Estimated by a model fitted to DFT

{"formula": "α-aluminum(III) oxide", "case": "(Li_Al + Ga_Al) complex", "xc": "surrogate DFT-HSE06", "binding energy (positive if they attract) (between neutral defects) [eV]": 0.09}